Na2Cu4Ge2S4O21 in Pm, no. 6 | ML-HSE | optical dielectric constant 2.88